Surrogate-model predictions for materials that may not exist (not simulated directly):

Crystal	Theory	Remark	Dens. [g/cm³]
amorphous Zn66Ti20W14 oxide	ML-r2SCAN+rVV10	a learned potential made the glass	5.62
amorphous silver-arsenic-selenium (12 at.% Ag, 7 at.% As and 81 at.% Se)	ML-r2SCAN+rVV10	a learned potential made the glass	4.97
amorphous molybdenum-tungsten-nitrogen (67 at.% Mo, 13 at.% W and 20 at.% N)	ML-r²SCAN	a learned potential made the glass	10.78
amorphous In₂₀.₁B₁₄.₄Mg₅.₃Ga₁.₂O₅₈.₉	ML-r2SCAN+rVV10	a learned potential made the glass	5.09